Estimates, from a fitted model

# ML-estimated bulk modulus [GPa]; ML-estimated Debye temperature [K]; ML-estimated thermal conductivity [W/(m K)]; ML-estimated enthalpy of formation from the elements [eV per atom]; ML-estimated microhardness [gigapascals]
Fe₃TmB₂ 180 465 13 -0.41 10.8
Mg0.94Mn0.06O2H2 42 570 11 -1.88 3.30
HoK₃Br₆ 14 146 0.8 -2.11 0.356
Rb8NiPd3F22 22 210 1.0 -2.33 1.67
SnTi₈Nd₄P₂Se₂₈ 43 214 0.78 -1.21 2.17
Mg₉Li₃SbP₆ 52 467 3.8 -0.82 4.42
Gd₃RbH₁₀ 45 331 2.8 -0.56 3.30
Bi₂Sn₃ 44 143 11 -0.05 1.14
Pb₃Al₄K₆S₁₅ 22 199 0.77 -1.15 1.48
F₃.₅Sc₀.₆₇Zr₀.₃₃ 73 467 4.3 -4.11 3.94
RuO₃ 90 437 10 -0.81 7.7
Fe₂K₄F₉ 44 341 2.1 -2.86 1.61
Cu₃Ga₄NaB₃O₁₄ 150 550 4.1 -2.06 11.6
Y₂Te₄As₆Si 47 242 1.1 -0.65 3.26
GaOBr 29 230 4.6 -1.71 2.77
NaCr3Cl10 21 244 1.4 -1.49 1.81
CeCo₀.₈₆Ni₀.₈₆As₂ 100 288 2.6 -0.87 4.86
Nb2Cu4O9 90 384 2.7 -1.76 6.5
La₀.₇₄₃Fe₂.₇V₁.₃Sb₁₂ 90 292 1.5 -0.22 4.20
NaEu(FeSb)4 50 231 2.1 -0.32 3.20
C₀.₉₉B₀.₀₁ 420 2090 1300 -0.02 93
NiCu₄ 150 361 180 0.00 3.02
OsSc₆Sb₂ 80 300 2.6 -0.78 5.5
Cs₂SeBr₆ 14 125 0.50 -1.08 0.76
MoGd₆Eu₃SrO₁₆ 140 378 2.0 -3.46 8.3
Al₂Ge₂PbO₈ 73 366 2.2 -2.42 5.9
Mg(CH4)2 16 401 4.9 -0.18 1.75
SnBr₂O₆ 24 227 2.7 -0.43 2.48
Au₈Ba 110 156 36 -0.26 1.79
C₂SeO₂N₂ 10 197 2.2 0.03 1.40
AgCoGe 130 300 20 -0.01 3.62
Ba₃RbSb₈F₃₁ 27 217 0.73 -2.83 1.75